An yttrium substitutional on cadmium (Y_Cd) in Cd2OSe (I-42d) (at the allowed chemical potentials that minimize its formation energy) was studied in ML-r²SCAN with HSE06 band edges (remark: further charges may be stable), where its formation energy in the 0 charge state with the Fermi level at the valence band maximum equals 0.87 eV.